# Output of a DFT surrogate for materials that may not exist

| Crystal | Space group | Method | Largest piezoelectric shear constant d [pC/N] |
|---|---|---|---|
| BiAgTe2 | P-42_1m | ML-r²SCAN+rVV10 and r²SCAN | 29 |
| CaIn2HfO6 | R3 | ML-r²SCAN | 5 |
| MgInPSe | R3m | ML-r²SCAN | 4 |
| Sr2LaGaO5 | Cmc2_1 | ML-r²SCAN | 9 |
| La5Ta4O16 | P1 | ML-r²SCAN+U and PBEsol+U | 12 |
| Al10HgAs6Se7 | P1 | ML-r²SCAN+rVV10 and r²SCAN | 5 |
| Mg4PoTeSe2 | Cm | ML-r²SCAN+rVV10 and r²SCAN | 11 |
| Cd2SiGeP4 | R3 | ML-r²SCAN | 2.7 |